Estimates for ideal, clean interfaces

Calculations on orthorhombic Mo<sub>2</sub>C (010) on top of tetragonal KInTe<sub>2</sub> (110) with ML-r²SCAN+rVV10 (remark: this method failed a lab check: work of separation) yield an ideal work of separation of 1.82 J m⁻².
With ML-r²SCAN+rVV10, we obtain for bcc Li (110) on top of rock-salt KH (110) (remark: this method failed a lab check: work of separation) an ideal work of separation of 0.54 J m⁻².
Calculations on hexagonal AlN (0001)B on top of hexagonal LiO (0001) with ML-r²SCAN+rVV10 yield an ideal work of separation of 2.65 J m⁻².
Calculations on fcc Al (110) on top of orthorhombic LaYO<sub>3</sub> (100) with ML-r²SCAN+rVV10 (remark: this method failed a lab check: work of separation) yield an ideal work of separation of 1.38 J m⁻².
With ML-r²SCAN+rVV10, we obtain for α-V<sub>2</sub>C (110) on top of fcc Ni (100) an ideal work of separation of 4.86 J m⁻².
Calculations on tetragonal MoO<sub>2</sub> (100) on top of tetragonal CuBSe<sub>2</sub> (110) with ML-r²SCAN+rVV10 (remark: this method failed a lab check: work of separation) yield an ideal work of separation of 1.11 J m⁻².
Calculations on TiSi<sub>2</sub> (010) [Cmcm] on top of orthorhombic ScAlN<sub>2</sub> (100) [wurtzite (11-20)] with ML-r²SCAN+rVV10 (remark: this method failed a lab check: work of separation) yield an ideal work of separation of 2.07 J m⁻².
Calculations on Pnma Sb2S3(100) on Cmm2 V2MoO8(010) with ML-r²SCAN+rVV10 yield an ideal work of separation of 0.63 J m⁻².
Calculations on Cmcm VB(001) on P6/mmm YGa2(10-11) with ML-r²SCAN+rVV10 yield an ideal work of separation of 3.52 J m⁻².
Calculations on orthorhombic NiFe<sub>2</sub>O<sub>4</sub> (100) [spinel (110)] on top of half-Heusler LiAlSi (110) with ML-r²SCAN+rVV10 yield an ideal work of separation of 2.39 J m⁻².
Calculations on cubic SrTiO<sub>3</sub> (100) on top of orthorhombic RuAs<sub>2</sub> (101) with ML-r²SCAN+rVV10 yield an ideal work of separation of 1.07 J m⁻².
With ML-r²SCAN+rVV10, we obtain for Im-3m Li(110) on F-43m ZnSe(110) (remark: this method failed a lab check: work of separation) an ideal work of separation of 1.21 J m⁻².
Calculations on orthorhombic YF<sub>3</sub> (101) on top of rhombohedral Bi<sub>2</sub>Te<sub>3</sub> (0001) with ML-r²SCAN+rVV10 yield an ideal work of separation of 0.22 J m⁻².
Calculations on orthorhombic ZrPtGe (001) on top of monoclinic Y<sub>2</sub>SiO<sub>5</sub> (11-1) with ML-r²SCAN+rVV10 (remark: this method failed a lab check: work of separation) yield an ideal work of separation of 1.21 J m⁻².
With ML-r²SCAN+rVV10, we obtain for hexagonal Zn (0001) on top of fcc Pd (110) an ideal work of separation of 3.94 J m⁻².
Calculations on hexagonal Pd<sub>2</sub>Si (10-10) on top of tetragonal MnF<sub>2</sub> (110) with ML-r²SCAN+rVV10 (remark: this method failed a lab check: work of separation) yield an ideal work of separation of 0.86 J m⁻².
Calculations on P63/mmc Be(10-11) on I4/mmm MoSi2(101) with ML-r²SCAN+rVV10 yield an ideal work of separation of 3.5 J m⁻².
With ML-r²SCAN+rVV10, we obtain for body-centered tetragonal In (101) on top of rock-salt NiO (100) (remark: this method failed a lab check: work of separation) an ideal work of separation of 0.73 J m⁻².
With ML-r²SCAN+rVV10, we obtain for PbFCl-type BaHCl (001) on top of tetragonal Ba<sub>3</sub>In<sub>2</sub>O<sub>6</sub> (001) an ideal work of separation of 0.58 J m⁻².
Calculations on monoclinic Ni<sub>5</sub>Ge<sub>3</sub> (100) on top of orthorhombic Ag<sub>3</sub>PS<sub>4</sub> (100) with ML-r²SCAN+rVV10 (remark: this method failed a lab check: work of separation) yield an ideal work of separation of 1.97 J m⁻².
With ML-r²SCAN+rVV10, we obtain for trigonal CaSb<sub>2</sub>O<sub>6</sub> (10-12) on top of orthorhombic GeAsSe (001) an ideal work of separation of 0.34 J m⁻².
Calculations on hexagonal Pt<sub>2</sub>Si<sub>3</sub> (0001) on top of hexagonal WSe<sub>2</sub> (0001) with ML-r²SCAN+rVV10 (remark: this method failed a lab check: work of separation) yield an ideal work of separation of 0.73 J m⁻².
Calculations on P6/mmm FeSn(10-10) on Fdd2 PtF4(010) with ML-r²SCAN+rVV10 (remark: this method failed a lab check: work of separation) yield an ideal work of separation of 3.11 J m⁻².
Calculations on P63/mmc Mg(0001) on I41md NbP(101) with ML-r²SCAN+rVV10 yield an ideal work of separation of 2.1 J m⁻².